Calculated results with some random noise added

Calculations on Ba on Hf's site next to Ca on Hf's site in monoclinic HfO2 (P21/c) with approximate HSE06 (remark: the host may rearrange around Ba_Hf–Ca_Hf(0); the host may rearrange around Ba_Hf(0); the host may rearrange around Ca_Hf(0)) yield a binding energy (positive if they attract) (between neutral defects) of 1.83 eV.
With approximate HSE06, we obtain for the (B_Ga + V_Ga) complex in zincblende GaAs (F-43m, #216) (remark: B_Ga–v_Ga can rearrange into a lower defect; v_Ga can rearrange into a lower defect) a binding energy (positive if they attract) (Fermi level at the valence band's top) of -0.12 eV.
With approximate HSE06, we obtain for the (Hf_Ga + V_Ga) complex in β-Ga2O3 (remark: Hf_Ga–v_Ga can rearrange into a lower defect; v_Ga can rearrange into a lower defect) a binding energy (positive if they attract) (between neutral defects) of 3.63 eV.
Calculations on the (F_O + In_Sn) complex in rutile SnO2 with approximate HSE06 yield a binding energy (positive if they attract) (F_O(+1) + In_Sn(-1) → F_O–In_Sn(0)) of 0.97 eV.
Calculations on a vacancy of Ge next to interstitial H in α-quartz GeO2 (P3121) with approximate HSE06 (remark: v_Ge–H_i(-3) may not be converged; v_Ge–H_i can rearrange into a lower defect; v_Ge(-4) may not be converged; v_Ge can rearrange into a lower defect) yield a binding energy (positive if they attract) (v_Ge(-4) + H_i(+1) → v_Ge–H_i(-3)) of 3.76 eV.
With approximate HSE06, we obtain for S on N's site next to a vacancy of N in wurtzite AlN (P63mc) a binding energy (positive if they attract) (S_N(0) + v_N(-1) → S_N–v_N(-1)) of 1.59 eV.
Calculations on the (Mg_Hf + Si_Hf) complex in HfZrO4 (Pc, #7) (ordered alloy) with approximate HSE06 (remark: the host may rearrange around Mg_Hf–Si_Hf(0)) yield a binding energy (positive if they attract) (Mg_Hf(-1) + Si_Hf(+1) → Mg_Hf–Si_Hf(0)) of 1.9 eV.
With approximate HSE06, we obtain for the (Cl_O + Mg_Cu) complex in Cu2O (Pn-3m, #224) (remark: Cl_O–Mg_Cu(0) can rearrange into a lower defect; Cl_O–Mg_Cu can rearrange into a lower defect) a binding energy (positive if they attract) (Fermi level at mid-gap) of 0.51 eV.
With approximate HSE06, we obtain for the (H_i + H_i) complex in α-Al2O3 a binding energy (positive if they attract) (between neutral defects) of 4.26 eV.
Calculations on the (Sn_Si + Li_i) complex in alpha-quartz SiO2 with approximate HSE06 (remark: the host may rearrange around Sn_Si–Li_i(-1); the host may rearrange around Li_i(-1)) yield a binding energy (positive if they attract) (Sn_Si(0) + Li_i(-1) → Sn_Si–Li_i(-1)) of 3.89 eV.
Calculations on the (Cl_C + P_Si) complex in 4H-SiC with approximate HSE06 yield a binding energy (positive if they attract) (between neutral defects) of 2.1 eV.
With approximate HSE06, we obtain for the (C_O + Sn_In) complex in bixbyite In2O3 a binding energy (positive if they attract) (C_O(+2) + Sn_In(+1) + e⁻ → C_O–Sn_In(+2)) of -0.46 eV.
With approximate HSE06, we obtain for the (Ge_Ga + V_Ga) complex in wurtzite GaN a binding energy (positive if they attract) (Ge_Ga(+1) + v_Ga(-2) → Ge_Ga–v_Ga(-1)) of 1.23 eV.
With approximate HSE06, we obtain for the (Y_Hf + Y_Hf) complex in hafnon (HfSiO4) a binding energy (positive if they attract) (Y_Hf(0) + Y_Hf(0) → Y_Hf–Y_Hf(0)) of -0.08 eV.
With approximate HSE06, we obtain for the (Be_Ga + Te_As) complex in CuAu-I ordered InGaAs2 (P-4m2, #115) (ordered alloy) a binding energy (positive if they attract) (Fermi level at the conduction band's bottom) of 0.43 eV.
Calculations on Ca on Zr's site next to Y on Zr's site in monoclinic ZrO2 (P21/c) with approximate HSE06 (remark: the host may rearrange around Ca_Zr–Y_Zr(-1); the host may rearrange around Ca_Zr(0)) yield a binding energy (positive if they attract) (Ca_Zr(0) + Y_Zr(-1) → Ca_Zr–Y_Zr(-1)) of 0.13 eV.